Learned estimates of DFT results for real and hypothetical materials:

| Compound | Symmetry | Method | Predicted onset above band gap [eV] |
|---|---|---|---|
| WMnZn$_{2}$S$_{6}$ | C2, no. 5 | ML-r2SCAN+rVV10 shifted to the HSE06 gap | 0.22 |
| C$_{6}$H$_{18}$TiN$_{4}$Se$_{3}$Ge | P-1, no. 2 | ML-r2SCAN+rVV10 shifted to the HSE06 gap | 0.06 |
| Zn$_{7}$BaO$_{8}$ | P3m1, no. 156 | ML-r2SCAN shifted to the HSE06 gap | 0.02 |
| C$_{28}$Br$_{46}$Li$_{2}$N$_{4}$ | P-1, no. 2 | ML-r2SCAN+rVV10 shifted to the HSE06 gap | 0.17 |
| TlLi$_{6}$Cl$_{8}$ | Fm-3m, no. 225 | ML-r2SCAN+rVV10 shifted to the HSE06 gap | 0.58 |
| C$_{2}$H$_{3}$KS$_{3}$ | P2$_{1}$/c, no. 14 | ML-r2SCAN+rVV10 shifted to the HSE06 gap | 0.07 |
| GaAuSe$_{2}$ | I-42m, no. 121 | ML-r2SCAN shifted to the HSE06 gap+SOC | 0.47 |
| ordered Cs$_{1.2}$K$_{0.8}$MnCl$_{5}$ | Imma, no. 74 | ML-r2SCAN+U+rVV10 shifted to the HSE06 gap | 0.07 |
| ordered Ba$_{0.5}$Sr$_{0.5}$NiO$_{3}$ | R-3m, no. 166 | ML-r2SCAN+U shifted to the HSE06 gap | 0.21 |
| C$_{12}$H$_{10}$ClN$_{3}$O$_{4}$ | P-1, no. 2 | ML-r2SCAN+rVV10 shifted to the HSE06 gap | 0.05 |
| LaGe2PO8 | P6322 | ML-r2SCAN shifted to the HSE06 gap | 0.60 |
| GeAsSe$_{3}$ | P-31m, no. 162 | ML-r2SCAN+rVV10 shifted to the HSE06 gap | 0.51 |
| C$_{15}$H$_{21}$IO$_{2}$ | P2$_{1}$, no. 4 | ML-r2SCAN+rVV10 shifted to the HSE06 gap | 0.06 |
| Sn$_{2}$SrO$_{5}$ | C2/c, no. 15 | ML-r2SCAN shifted to the HSE06 gap | 0.36 |
| CH3OSCl | P21/c | ML-r2SCAN+rVV10 shifted to the HSE06 gap | 0.08 |
| Au$_{4}$AtCl$_{3}$ | Cmm2, no. 35 | ML-r2SCAN shifted to the HSE06 gap+SOC | 0.42 |